Machine-learning estimates, not calculations

We ran ML-estimated r2SCAN+rVV10 on C2/m ZnV$_2$O$_6$(201)/Fm$\bar{3}$m PbTe(100) and found that its work of separation W$_{sep}$ is 0.4 J m⁻².
When Pm$\bar{3}$m Mg$_3$NF$_3$(100)/Fm$\bar{3}$m NiO(100) is calculated with ML-estimated r2SCAN+rVV10, the work of separation W$_{sep}$ is 2.2 J m⁻².
We ran ML-estimated r2SCAN+rVV10 on Ccce AuSn$_4$(001)/Cmcm BaZnOS(110) (remark: this method failed a lab check: work of separation) and found that its work of separation W$_{sep}$ is 0.9 J m⁻².
We ran ML-estimated r2SCAN+rVV10 on I4/mmm Y$_2$BiO$_2$(103)/Pnma Nb$_2$C(201) and found that its work of separation W$_{sep}$ is 2.2 J m⁻².
When Im$\bar{3}$m V(110)/P$\bar{6}$2m SrP(10$\bar{1}$0) is calculated with ML-estimated r2SCAN+rVV10 (remark: this method failed a lab check: work of separation), the work of separation W$_{sep}$ is 2.6 J m⁻².
When Fm$\bar{3}$m Co$_2$MnAl(100)/P$\bar{4}$m2 InGaAs$_2$(112) [zincblende (110)] is calculated with ML-estimated r2SCAN+rVV10 (remark: this method failed a lab check: work of separation), the work of separation W$_{sep}$ is 2.2 J m⁻².
We ran ML-estimated r2SCAN+rVV10 on P42/mnm MgF2(100) on P63/m Si3N4(11-20) and found that its work of separation W$_{sep}$ is 1 J m⁻².
When Fm$\bar{3}$m Li$_2$Se(110)/Fd$\bar{3}$m Lu$_2$Sn$_2$O$_7$(110) is calculated with ML-estimated r2SCAN+rVV10, the work of separation W$_{sep}$ is 0.8 J m⁻².
We ran ML-estimated r2SCAN+rVV10 on Imm2 Cu$_2$GeTe$_3$(010)/P4$_2$/mnm RuIn$_3$(001) (remark: this method failed a lab check: work of separation) and found that its work of separation W$_{sep}$ is 1 J m⁻².
When P63/mmc Hf(0001) on P63mc ZnO(0001)B is calculated with ML-estimated r2SCAN+rVV10 (remark: this method failed a lab check: work of separation), the work of separation W$_{sep}$ is 4.7 J m⁻².
We ran ML-estimated r2SCAN+rVV10 on Im$\bar{3}$ IrAs$_3$(110)/I4/mmm Ba$_2$ZnN$_2$(001) and found that its work of separation W$_{sep}$ is 1.8 J m⁻².
When I4/mmm Ca$_2$ZnN$_2$(110)/P6$_3$mc ZnO(10$\bar{1}$0) is calculated with ML-estimated r2SCAN+rVV10, the work of separation W$_{sep}$ is 1.5 J m⁻².
When Pnma Sr$_2$Sn(100)/Pmc2$_1$ AlInN$_2$(010) [wurtzite (10-10)] is calculated with ML-estimated r2SCAN+rVV10, the work of separation W$_{sep}$ is 1.8 J m⁻².
When I4/mcm TiSb$_2$(110)/Fd$\bar{3}$m LaPt$_2$(111) is calculated with ML-estimated r2SCAN+rVV10, the work of separation W$_{sep}$ is 2.9 J m⁻².
We ran ML-estimated r2SCAN+rVV10 on the Si$_3$N$_4$(0001) (α-silicon nitride structure)/Mo(110) interface (remark: this method failed its lab check) and found that its work of separation W$_{sep}$ is 3.1 J m⁻².
We ran ML-estimated r2SCAN+rVV10 on C2/m TaTe$_2$(20$\bar{1}$)/P2$_1$/c MoO$_2$(010) and found that its work of separation W$_{sep}$ is 0.4 J m⁻².